At the ML-r2SCAN+rVV10 level, PbI<sub>2</sub>(0001) [4H polytype]/SrCuAs(10-10) shows an interface dipole of 0.28 eV.

According to ML-r2SCAN+rVV10, Al–Si–B–O glass (26.2 at.% Al, 7.7 at.% Si, 4.6 at.% B and 61.5 at.% O) (remark: a learned potential made the glass) has a mean bond length of 1.735 Å.

According to ML-DFT-r2SCAN, YHfZr<sub>4</sub>Ag<sub>3</sub>Ge<sub>5</sub> (P6<sub>3</sub>/mmc, #194) has a bulk over shear modulus of 1.92.

At the ML-DFT-r2SCAN level, Mg<sub>3</sub>MnCo<sub>2</sub> (Imma, #74) shows a Poisson ratio of 0.235.

According to ML-DFT-r2SCAN, BaLuScO<sub>4</sub> (P-3m1, #164) has a mean sound speed of 3.54 km/s.

According to ML-DFT-r2SCAN, HfNbCr<sub>4</sub> (F-43m, #216) has a longitudinal sound speed of 5.95 km/s.

At the ML-DFT-r2SCAN level, Sr<sub>3</sub>Pd<sub>4</sub>Au<sub>4</sub> (Pm, #6) shows a rms Fermi velocity of 5.94 ×10⁵ m/s.

At the ML-DFT-r2SCAN level, Ca<sub>12</sub>OsP<sub>7</sub>O<sub>32</sub> (P1, #1) shows a density of 3.64 g/cm³.

According to ML-DFT-r2SCAN, Rh6Zn5P (Immm) has a volume of 13.1 Å³/atom.

At the ML-DFT-r2SCAN level, Ag<sub>3</sub>Sn<sub>2</sub>Mn (P4/mmm, #123) shows a size of the spin polarisation at Fermi level of 1.0 %.

At the ML-r2SCAN with HSE06 band edges level, a carbon-for-silicon substitution in Sr<sub>3</sub>Si<sub>4</sub> (P6<sub>3</sub>/m, #176) (remark: further charges may be stable) shows a transition level below conduction band (0/-1) of 0.01 eV.

According to ML-DFT-r2SCAN, Sr<sub>4</sub>Dy<sub>2</sub>GaCu<sub>2</sub>Si<sub>5</sub> (I4mm, #107) has an interband ε2 (3 eV) of 10.0.

At the ML-r2SCAN+rVV10 shifted to the HSE06 gap level, tantalum(V) chloride (Pnma, #62) shows a Abbe number of 18.0.

At the ML-DFT-r2SCAN level, Ba<sub>9</sub>Eu<sub>3</sub>SiBr<sub>10</sub>N<sub>6</sub> (P2<sub>1</sub>/c, #14) shows a volume of 29.4 Å³/atom.

According to ML-DFT-r2SCAN, PbNb(PO<sub>4</sub>)<sub>2</sub> (C2/m, #12) has a volume of 14.0 Å³/atom.

According to ML-r2SCAN+U shifted to the HSE06 gap, YTaZnO6 (P42nm) has a refractive index at 589 nm (across c) of 2.34.